Predictions of a model fitted to DFT for real and hypothetical materials:

According to ML-DFT-r2SCAN, tetragonal CsSr₂Nb₃O₁₀ (001) (P4/mmm, no. 123) has an ionisation energy of 4.3 eV. At the ML-DFT-r2SCAN level, wurtzite-kesterite CZGeS (010) shows an ionisation energy of 5.3 eV. According to ML-DFT-r2SCAN, orthorhombic La₂SiO₄Se (013) (Pbcm, no. 57) has an ionisation energy of 5.2 eV. According to ML-DFT-r2SCAN, the (101) surface of Ga3PON4 (I4/mcm) has an ionisation energy of 6.1 eV. According to ML-DFT-r2SCAN, monoclinic Cu₂Ti₂O₅ (100) (Cm, no. 8) has an ionisation energy of 5.4 eV. According to ML-r²SCAN+rVV10, tetragonal K₂ZnSnTe₄ (110) (I4̄2m, no. 121) has an ionisation energy of 3.4 eV. According to ML-r²SCAN+rVV10, the (001) surface of Ho2S3 (P21/m) (remark: 4f levels left out) has an ionisation energy of 6.2 eV. According to ML-DFT-r2SCAN, a (101̄0) slab of hexagonal YSF (yttrium sulfofluoride) (P6₃/mmc, no. 194) has an ionisation energy of 6.5 eV.